Surrogate-model predictions

Formula & System & Method & E_bind for Fe_Hf^{-} + Be_i^{2+} → (Fe_Hf–Be_i)^{+} (isolated defects minus complex) [eV] \\
\hline
baddeleyite-type hafnium dioxide & iron–beryllium defect pair (Fe_Hf–Be_i) & ML-estimated HSE06 hybrid DFT & 1.03 \\